Surrogate-model predictions

Within surrogate r2SCAN+rVV10, Ta$_{2}$C(10-10) (P-3m1)/CdCl$_{2}$(0001) (R-3m) (remark: this method failed a lab check: work of separation) is found to have an ideal work of separation of 1.82 J/m².
Within surrogate r2SCAN+rVV10, the Al(001)–HfSiO$_{4}$(100) interface (remark: this method failed a lab check: a work of adhesion's change between two substrates) is found to have an ideal work of separation of 0.85 J/m².
Within surrogate r2SCAN+rVV10, Ti$_{3}$InN(100) (Pm-3m)/Mg(0001) (P6$_{3}$/mmc) is found to have an ideal work of separation of 2.03 J/m².
Within surrogate r2SCAN+rVV10, Na$_{2}$PtO$_{2}$(011) (Immm)/Sc$_{2}$S$_{3}$(001) (Fddd) is found to have an ideal work of separation of 0.98 J/m².
Within surrogate r2SCAN+rVV10, IrO$_{2}$(110) (P4$_{2}$/mnm)/CoGa(110) (Pm-3m) is found to have an ideal work of separation of 2.28 J/m².
YNi$_{2}$(100) (Fd-3m)/CdS(11-20) (P6$_{3}$mc) was studied in surrogate r2SCAN+rVV10 (remark: this method failed a lab check: work of separation), where its ideal work of separation equals 2.46 J/m².
the Al(001)–NbB(010) interface was studied in surrogate r2SCAN+rVV10 (remark: this method has passed no lab check, and failed one on pairs that react), where its ideal work of separation equals 3.47 J/m².
Within surrogate r2SCAN+rVV10, Cu$_{6}$Sn$_{5}$(100) (C2/c)/CuSe$_{2}$(010) (Pnnm) is found to have an ideal work of separation of 1.15 J/m².
Pt(100) (Fm-3m)/Mn$_{2}$Au(103) (I4/mmm) was studied in surrogate r2SCAN+rVV10, where its ideal work of separation equals 4.28 J/m².
Within surrogate r2SCAN+rVV10, MnBi(10-10) (P6$_{3}$/mmc)/LaLuO$_{3}$(100) (Pnma) (remark: this method failed a lab check: work of separation) is found to have an ideal work of separation of 1.22 J/m².
Within surrogate r2SCAN+rVV10, the Pd(001)–Zr-terminated SrZrO$_{3}$(010) interface (remark: this method failed a lab check: a work of adhesion's change between two substrates) is found to have an ideal work of separation of 1.46 J/m².
Within surrogate r2SCAN+rVV10, Hf(0001) on OsO2(101) (rutile structure) (remark: this method has passed no lab check, and failed one on pairs that react) is found to have an ideal work of separation of 5.51 J/m².
Pbcn Mo2C(111) on P4/mbm Mo3B2(100) was studied in surrogate r2SCAN+rVV10, where its ideal work of separation equals 5.13 J/m².
Within surrogate r2SCAN+rVV10, C(110) (Fd-3m)/RbHoS$_{2}$(10-14) (R-3m) is found to have an ideal work of separation of 0.7 J/m².
the W(110)–C54-type TiSi$_{2}$(010) interface was studied in surrogate r2SCAN+rVV10 (remark: this method has passed no lab check, and failed one on pairs that react), where its ideal work of separation equals 4.41 J/m².
Within surrogate r2SCAN+rVV10, Fm-3m NaBr(100) on Immm Sr2PdO3(001) is found to have an ideal work of separation of 0.59 J/m².